These calculated values have been blurred a little, so none is exact.

Within approximate r2SCAN, the migration barrier (in all three dimensions) for vacancy-mediated silicon diffusion on the ruthenium sublattice in hcp ruthenium comes to 1.38 eV.
In the case of interstitial bromine (Br_{i}) diffusion in zincblende zinc selenide (q = -1), the migration barrier (in all three dimensions) from approximate r2SCAN is about 0.72 eV.
For a system consisting of vacancy-mediated palladium diffusion on the zirconium sublattice in rocksalt zirconium nitride, the approximate r2SCAN migration barrier (in all three dimensions) is 3.2 eV.
In the approximate HSE06 description of Sn migration by the vacancy mechanism in ZrO2 (P21/c, monoclinic, on Zr's site, paired with a vacancy of Zr, charge -4), the migration barrier (along [0 0 1]) is about 2.67 eV.
If you need the migration barrier (within the (0 0 1) plane) for interstitial lanthanum (La_{i}) diffusion in rhombohedral yttrium oxyfluoride (q = +3) (remark: In r2SCAN the search met a form with two or more host atoms on other elements' sites, 3.7 eV under the path's top), approximate HSE06 gives 3.91 eV.
In this work, the migration barrier (in all three dimensions) for N migration by the interstitial mechanism in GeO2 (P42/mnm, rutile, charge +1) at the approximate r2SCAN level is about 0.91 eV.
For In migration by the interstitial mechanism in GaP (F-43m, zinc-blende, charge +1), the migration barrier (in all three dimensions) expected from approximate r2SCAN is 1.37 eV.
The migration barrier (along [0 0 1]) that approximate r2SCAN assigns to interstitial antimony (Sb_{i}) diffusion in zircon-type hafnium silicate (q = +3) is 1.7 eV.
The entry for interstitial silver (Ag_{i}) diffusion in orthorhombic disilicon dinitride oxide (q = +1) records the approximate r2SCAN migration barrier (along [0 0 1]) as 0.8 eV.
We consider P migration by the vacancy mechanism in TaN (P-6m2, WC-type, on N's site, paired with a vacancy of N), for which the approximate r2SCAN migration barrier (within the (0 0 1) plane) is about 4.90 eV.
Approximate r2SCAN | interstitial manganese (Mn_{i}) diffusion in zincblende boron nitride (q = +2, unpaired electrons: 1) (remark: If the spin changes on the way, to 3 unpaired electrons, the barrier in r2SCAN could be as low as 2.72 eV; If the spin changes on the way, to 3 unpaired electrons, the barrier in HSE06 could be as low as 2.59 eV) | migration barrier (in all three dimensions) | about 2.8 eV
